Fm-3m AgCl(100) on P-3m1 Ge2Sb2Te5(0001)
functional: ML-r2SCAN+rVV10 with HSE06 band edges
Ev(film) - Ev(substrate): -0.8 eV

P4/mmm K2PtCl4(100) on Fm-3m SrS(100)
functional: ML-r2SCAN+rVV10 with HSE06 band edges
Ev(film) - Ev(substrate): -0.9 eV